Approximate values: calculated results with some random noise added.

Next is the scandium-gallium pair (Sc_{Mg}–Ga_{Mg}) in MgO (Fm-3m), where approximate HSE06 hybrid DFT puts the metastable E_CBM - E(0/+1) at 1.3 eV.
With the approximate HSE06 hybrid DFT functional, the E_CBM - E(-1/0) for aluminum replacing silicon (Al_{Si}) in sinoite (Si2N2O) works out to 6.0 eV.
Going by approximate r2SCAN meta-GGA, the upper bound on the 3D migration barrier for interstitial nitrogen diffusion in YF3 (Pnma, orthorhombic, triply negative) (remark: r2SCAN's barrier changed by +0.31 eV from the smaller supercell to the larger, so it may not be converged in the cell's size) should be about 2.02 eV.
Next is a trigonal GaPO4 (10-12)/cubic NdPdBi (110) heterostructure (remark: 4f levels left out), where approximate r2SCAN+rVV10 with HSE06 band edges puts the conduction band offset of GaPO4 with respect to NdPdBi at 2.14 eV.
If you need the E_CBM - E(-4/-2) for the phosphorus-nitrogen pair (P_{Si}–N_{O}) in hafnon (HfSiO4) (remark: N_O–P_Si(-4) has rearranged away from the named sites; some electrons of N_O–P_Si(-4) may be the host's own), approximate HSE06 hybrid DFT gives about 0.65 eV.
The E_b (energy cost of separating the pair) for Cd_{Ga}^+1 + In_{Ga}^0 → (Cd_{Ga}–In_{Ga})^+1 that approximate r2SCAN meta-GGA assigns to the indium-cadmium pair (In_{Ga}–Cd_{Ga}) in hexagonal GaN is about -0.07 eV.
We report the approximate HSE06 hybrid DFT E(-1/+1) - E_VBM for the vacancy-sodium pair (v_{O}–Na_{Zn}) in wurtzite ZnO as about 2.23 eV.
The approximate r2SCAN meta-GGA unrelaxed work of adhesion for crystalline NbRu on top of amorphous Al2O3, with 4.5 interfacial O atoms per nm² (remark: a learned potential made the glass) is about 1.98 J/m2.
Entry for a cubic RuSi (100)/TiO2 (100) [P4_2/mnm] heterostructure: approximate r2SCAN+rVV10 with HSE06 band edges conduction band offset of RuSi with respect to TiO2 = -0.2 eV.
For the hydrogen-carbon pair (H_{i}–C_{Si}) in diamond cubic Si (Fd-3m), we find the approximate HSE06 hybrid DFT E_b (energy cost of separating the pair) for p-type limit, E_F = E_v to be about 0.50 eV.
The entry for the hydrogen-vacancy pair (H_{i}–v_{Hf}) in ordered Hf0.5Zr0.5O2 (Pc, an ordered alloy) (remark: the host may rearrange around v_Hf–H_i(+1); the host may rearrange around v_Hf–H_i(0)) records the approximate r2SCAN meta-GGA E(0/+1) - E_VBM as about -0.02 eV.
The interface segregation energy with respect to a bulk-like site in GaP obtained with approximate r2SCAN meta-GGA for Cu as an interstitial at the interface of GaP on Si(001) (1.69×10¹⁴ per cm²) is about -0.7 eV.
The short answer is that the approximate r2SCAN+rVV10 with HSE06 band edges conduction band offset of WSi2N4 with respect to Mo0.25W0.75Se2 for the WSi2N4/Mo0.25W0.75Se2 vdW heterojunction is about 0.4 eV.
For P for Ge in the film (site 1, with 3 Ti and 2 Si as neighbours) at a contact of amorphous Ti0.62(Si,Ge)0.38 on Si0.5Ge0.5, sample 1, the approximate HSE06+SOC segregation energy relative to the bulk is about -1.82 eV.
The approximate r2SCAN+rVV10 with HSE06 band edges result for the valence band offset of SnS2 with respect to arsenene of the arsenene/SnS2 vdW heterojunction (remark: this method failed a lab check: barrier for holes) is -2.30 eV.
The table lists the approximate r2SCAN with hybrid band edges CBO (barrier for electrons) for amorphous In0.6La0.4O1.5 on GaN (remark: a learned potential made the glass; this method failed a lab check: barrier for electrons) as -0.60 eV.
